Approximate values from a learned model for known or invented materials (not simulated directly).

Zr2BeAg in #189 | ML-r²SCAN | plasma frequency ωp: 3.48 eV
Hf4ScGa3GeRu9 in Pmmm | ML-r²SCAN | plasma frequency ωp: 3.99 eV